## Mg4InCuNi5Sn3 in P-43m
ML-r²SCAN results
cohesive energy E_c: 3.49 eV per atom

## CoRb2Po2 in Ibam, orthorhombic
ML-r²SCAN+rVV10 results
cohesive energy E_c: 2.83 eV per atom